Properties predicted by machine learning

Within ML-r2SCAN meta-GGA, Na2MgTiNb2W3O18 (space group P3) (remark: without LO-TO splitting) is found to have a highest phonon wavenumber at q = 0 (without LO–TO splitting) of 968 1/cm.